Estimated by a model fitted to DFT

ML-estimated HSE06 gives Cl on C's site next to a vacancy of C in beta-SiC a binding energy (positive if they attract) (Cl_C(+2) + v_C(+2) → Cl_C–v_C(+4)) of -0.67 eV.
ML-estimated HSE06 gives Lu substituting for Ga next to a vacancy on the Ga site in β-Ga2O3 (C2/m) a binding energy (positive if they attract) (between neutral defects) of 0.5 eV.
ML-estimated HSE06 predicts that Ta substituting for Sn next to the Cu_i defect in romarchite (SnO) has a binding energy (positive if they attract) (between neutral defects) of -0.11 eV.
surrogate HSE06 predicts that a Hf_Ga substitution paired with interstitial H in wurtzite GaN has a binding energy in the neutral charge state of 1.92 eV.
ML-HSE06 gives boron in place of one germanium atom paired with a Zn_Ge substitution in quartz-type GeO2 a binding energy (positive if they attract) (B_Ge(0) + Zn_Ge(+1) → B_Ge–Zn_Ge(+1)) of 1.37 eV.
ML-HSE06 predicts that an empty B lattice site with Li occupying one B site as its nearest neighbour in bulk hexagonal BN has a binding energy of the -1 complex of 3.43 eV.
ML-HSE06 gives Mn at a site normally held by Sc and Nb substituting for Sc side by side in C-type Sc2O3 a stabilization energy of the pair in Mn_Sc(0) + Nb_Sc(+2) → Mn_Sc–Nb_Sc(+2) of 0.27 eV.
surrogate HSE06 predicts that P on Zr's site next to Sb on Hf's site in HfZrO4 (Pc) (an ordered alloy) has a complex binding energy for total charge 0 of 0.69 eV.